# Predictions of a model fitted to DFT for possibly hypothetical materials

Calculations on non-crystalline barium aluminum silicon oxynitride (Al/(Ba+Al+Si) = 0.28, Si/(Ba+Al+Si) = 0.16, N/(N+O) = 0.41) with ML-r²SCAN with HSE06's shift (remark: a learned potential made the glass; this method failed a lab check) yield an estimated Tauc-plot optical bandgap of 3.0 eV.

With ML-r²SCAN with HSE06's shift, we obtain for amorphous Co76Hf24 oxide (remark: a learned potential made the glass; this method failed a lab check) an estimated Tauc-plot optical bandgap of 3.9 eV.

Calculations on SiTiOx glass (Si:Ti = 89:11) with ML-r²SCAN with HSE06's shift (remark: a learned potential made the glass; this method failed a lab check) yield an estimated Tauc-plot optical bandgap of 5.2 eV.

Calculations on amorphous Y83Co17 oxynitride with 26% N with ML-r²SCAN with HSE06's shift (remark: a learned potential made the glass; this method failed a lab check) yield an estimated Tauc-plot optical bandgap of 3.3 eV.

Calculations on non-crystalline As0.11Sb0.68Te0.11Se0.1 with ML-r²SCAN with HSE06's shift (remark: a learned potential made the glass; this method failed a lab check) yield an estimated Tauc-plot optical bandgap of 0.3 eV.

Calculations on non-crystalline lanthanum tantalum silicon hafnium oxynitride (Ta/(La+Ta+Si+Hf) = 0.23, Si/(La+Ta+Si+Hf) = 0.23, Hf/(La+Ta+Si+Hf) = 0.15, N/(N+O) = 0.94) with ML-r²SCAN with HSE06's shift (remark: a learned potential made the glass; this method failed a lab check) yield an estimated Tauc-plot optical bandgap of 2.9 eV.

Calculations on non-crystalline Ta0.54Ti0.24Si0.22O2.27 with ML-r²SCAN with HSE06's shift (remark: a learned potential made the glass; this method failed a lab check) yield an estimated Tauc-plot optical bandgap of 4.5 eV.

Calculations on non-crystalline Sc0.53Hf0.27Bi0.2O1.635 with ML-r²SCAN with HSE06's shift (remark: a learned potential made the glass; this method failed a lab check) yield an estimated Tauc-plot optical bandgap of 4.0 eV.